{"compound": "Al₂₂.₂Zr₁₃Hf₁.₉O₆₃ glass", "method": "ML-r2SCAN with HSE06's shift", "remark": "a learned potential made the glass; this method failed a lab check", "estimated Tauc gap [eV]": 5.46}